A fitted model's guesses for materials that may not exist (not calculations)

titanium beryllium germanide (TiBeGe) (#187) by ML-DFT-r2SCAN -> resistivity at 300 K 17.9 μΩ cm